Estimated by a model fitted to DFT

TiSi (001) grown on Sn (100)
functional: ML-estimated r²SCAN+rVV10
work of separation W_sep: 1.7 J m-2

hexagonal NbN (10-10) grown on KSnAs (10-10)
functional: ML-estimated r²SCAN+rVV10
remark: this method failed a lab check: work of separation
work of separation W_sep: 1 J m-2

P6/mmm HfB2(11-20) on P63/mmc Mg(10-11)
functional: ML-estimated r²SCAN+rVV10
work of separation W_sep: 3 J m-2

Cr (100) grown on SrBiO3 (010)
functional: ML-estimated r²SCAN+rVV10
remark: this method failed a lab check: work of separation
work of separation W_sep: 4.1 J m-2

TaSb2 (10-1) grown on HfMo2 (100)
functional: ML-estimated r²SCAN+rVV10
work of separation W_sep: 3 J m-2

MgTiO3 (10−14) (ilmenite structure)–Cr (110) interface
functional: ML-estimated r²SCAN+rVV10
remark: this method failed a lab check: a work of adhesion's change between two substrates
work of separation W_sep: 1.8 J m-2

HfW2 (111) grown on BaSiO3 (001)
functional: ML-estimated r²SCAN+rVV10
remark: this method failed a lab check: work of separation
work of separation W_sep: 1.7 J m-2

YAg (110) grown on Cu (110)
functional: ML-estimated r²SCAN+rVV10
work of separation W_sep: 3.2 J m-2

Pd13Te3 (100) grown on Ta2Si (211)
functional: ML-estimated r²SCAN+rVV10
work of separation W_sep: 3.9 J m-2

P6/mmm VB2(10-11) on Fm-3m ScSe(100)
functional: ML-estimated r²SCAN+rVV10
work of separation W_sep: 1.9 J m-2

Ti5Te4 (100) grown on Nb3Ge (110)
functional: ML-estimated r²SCAN+rVV10
work of separation W_sep: 1.7 J m-2

BaPd (010) grown on WB2 (0001)
functional: ML-estimated r²SCAN+rVV10
work of separation W_sep: 1.7 J m-2

Co2FeAl (100) grown on LaTe (100)
functional: ML-estimated r²SCAN+rVV10
work of separation W_sep: 2.4 J m-2

I4/mmm MoSi2(110) on Cc Cu2SiSe3(010)
functional: ML-estimated r²SCAN+rVV10
remark: this method failed a lab check: work of separation
work of separation W_sep: 1.5 J m-2

HfN (100) grown on ZnO (10-10)
functional: ML-estimated r²SCAN+rVV10
remark: this method failed a lab check: work of separation
work of separation W_sep: 2.3 J m-2

RuAl (111) grown on ThRh3 (111)
functional: ML-estimated r²SCAN+rVV10
work of separation W_sep: 3.9 J m-2

Au2O3 (010) grown on ZrSe3 (001)
functional: ML-estimated r²SCAN+rVV10
work of separation W_sep: 0.9 J m-2

BaS (100) grown on PbTe (100)
functional: ML-estimated r²SCAN+rVV10
work of separation W_sep: 0.7 J m-2

TaSe3 (001) grown on GaGeTe (0001)
functional: ML-estimated r²SCAN+rVV10
remark: this method failed a lab check: work of separation
work of separation W_sep: 0.3 J m-2

Fm-3m LaBi(100) on P63/mmc InGaO3(10-12)
functional: ML-estimated r²SCAN+rVV10
remark: this method failed a lab check: work of separation
work of separation W_sep: 1.3 J m-2

Fe (111) grown on trigonal La2O3 (01-11)
functional: ML-estimated r²SCAN+rVV10
remark: this method failed a lab check: work of separation
work of separation W_sep: 1.7 J m-2

P-3m1 Ni2In3(0001) on Cmcm BaZnOS(001)
functional: ML-estimated r²SCAN+rVV10
remark: this method failed a lab check: work of separation
work of separation W_sep: 0.6 J m-2

PdAs2 (100) grown on TaMoN (001)
functional: ML-estimated r²SCAN+rVV10
work of separation W_sep: 1.9 J m-2

NiSi (111) (MnP structure)–Mg (0001) interface
functional: ML-estimated r²SCAN+rVV10
remark: this method has passed no lab check, and failed one on pairs that react
work of separation W_sep: 2.3 J m-2

Pt3Te4 (0001) grown on PtSn (10-10)
functional: ML-estimated r²SCAN+rVV10
work of separation W_sep: 0.7 J m-2

TiSi2 (001) [Cmcm] grown on rhombohedral InSe (0001)
functional: ML-estimated r²SCAN+rVV10
remark: this method failed a lab check: work of separation
work of separation W_sep: 0.4 J m-2

Mo3Al2C (110) grown on V3Sb (110)
functional: ML-estimated r²SCAN+rVV10
work of separation W_sep: 5.5 J m-2

Fe (100) grown on TiAl3 (001)
functional: ML-estimated r²SCAN+rVV10
work of separation W_sep: 4.3 J m-2

YTaO4 (001) grown on CdP2 (100)
functional: ML-estimated r²SCAN+rVV10
work of separation W_sep: 0.8 J m-2

Pnma LaYO3(001) on P21/c SrBiO3(010)
functional: ML-estimated r²SCAN+rVV10
work of separation W_sep: 2.1 J m-2

HoRh (100) grown on InSb (100)
functional: ML-estimated r²SCAN+rVV10
remark: this method failed a lab check: work of separation
work of separation W_sep: 2.9 J m-2

ScAs (100) grown on Ni3S2 (01-12)
functional: ML-estimated r²SCAN+rVV10
work of separation W_sep: 2.1 J m-2